According to ML-r2SCAN meta-GGA, glassy Ti₂₇.₄Sn₃.₇Bi₂.₇O₆₆.₂ (remark: a learned potential made the glass) has a static relative permittivity of 29.

According to ML-r2SCAN meta-GGA, glassy B₁₅.₁Nb₉.₂Na₇P₅.₅O₆₃.₁ (remark: a learned potential made the glass) has a static relative permittivity of 8.

According to ML-r2SCAN meta-GGA, glassy silicon-tellurium (52 at.% Si and 48 at.% Te) (remark: a learned potential made the glass) has a static relative permittivity of 12.

According to ML-r2SCAN meta-GGA, glassy Ba₂₃.₇Y₁₇.₄B₃.₆O₅₅.₃ (remark: a learned potential made the glass) has a static relative permittivity of 16.

According to ML-r2SCAN meta-GGA, glassy Al₁₂Y₁₀Mg₉.₂Zr₈.₈O₅₉.₉ (remark: a learned potential made the glass) has a static relative permittivity of 15.

At the ML-r2SCAN meta-GGA level, amorphous Y53Sn20Zr19Zn8 oxide (remark: a learned potential made the glass) shows a static relative permittivity of 19.

At the ML-r2SCAN meta-GGA level, amorphous P85W15 oxide (remark: a learned potential made the glass) shows a static relative permittivity of 6.7.

According to ML-r2SCAN meta-GGA, amorphous Hf73Si23Al4 oxynitride with 50% N (remark: a learned potential made the glass) has a static relative permittivity of 20.

At the ML-r2SCAN meta-GGA level, amorphous Ni88Al12 oxide (remark: a learned potential made the glass) shows a static relative permittivity of 12.

At the ML-r2SCAN meta-GGA level, glassy Zn₂₅.₇Ga₁₀.₄B₉O₅₄.₉ (remark: a learned potential made the glass) shows a static relative permittivity of 11.

According to ML-r2SCAN meta-GGA, glassy Te₃S₂ (remark: a learned potential made the glass) has a static relative permittivity of 26.

At the ML-r2SCAN meta-GGA level, amorphous Hf80Sr20 oxide (remark: a learned potential made the glass) shows a static relative permittivity of 17.

According to ML-r2SCAN meta-GGA, amorphous Nb40Hf33La27 oxide (remark: a learned potential made the glass) has a static relative permittivity of 22.

At the ML-r2SCAN meta-GGA level, glassy In₂₆.₂Zn₉.₈Ge₂.₉Sn₂O₅₉ (remark: a learned potential made the glass) shows a static relative permittivity of 15.

According to ML-r2SCAN meta-GGA, amorphous Zr25Sn15Se35Te25 (remark: a learned potential made the glass) has a static relative permittivity of 28.

At the ML-r2SCAN meta-GGA level, glassy Hf₂₀.₇Zr₂₀.₇O₁₀.₆N₄₈.₁ (remark: a learned potential made the glass) shows a static relative permittivity of 29.

According to ML-r2SCAN meta-GGA, glassy germanium-arsenic-selenium (44 at.% Ge, 23 at.% As and 33 at.% Se) (remark: a learned potential made the glass) has a static relative permittivity of 19.

At the ML-r2SCAN meta-GGA level, glassy arsenic-phosphorus-sulfur (71 at.% As, 8 at.% P and 21 at.% S) (remark: a learned potential made the glass) shows a static relative permittivity of 14.

At the ML-r2SCAN meta-GGA level, glassy Al₃₅.₇Pb₅.₃O₅₈.₉ (remark: a learned potential made the glass) shows a static relative permittivity of 10.

According to ML-r2SCAN meta-GGA, a-In0.8Mg0.11Ga0.09O1.445 (remark: a learned potential made the glass) has a static relative permittivity of 15.

At the ML-r2SCAN meta-GGA level, glassy germanium-tellurium-selenium (12 at.% Ge, 5 at.% Te and 83 at.% Se) (remark: a learned potential made the glass) shows a static relative permittivity of 9.

According to ML-r2SCAN meta-GGA, amorphous Hf67Al20Y13 oxide (remark: a learned potential made the glass) has a static relative permittivity of 17.

At the ML-r2SCAN meta-GGA level, glassy tin-germanium-tellurium-selenium (17 at.% Sn, 16 at.% Ge, 18 at.% Te and 49 at.% Se) (remark: a learned potential made the glass) shows a static relative permittivity of 20.

At the ML-r2SCAN meta-GGA level, amorphous Ti76Zr24 oxide (remark: a learned potential made the glass) shows a static relative permittivity of 30.